Estimates from a network trained on simulations for possibly hypothetical materials (not simulated directly).

ordered In0.25Al0.75Ru (space group I4/mmm, No. 139) by ML-r2SCAN => predicted electronic band gap 0.0 eV
Cu(IO3)2·2H2O (space group P2_1/c, No. 14) by ML-r2SCAN => ε_∞ (r2SCAN) 3.7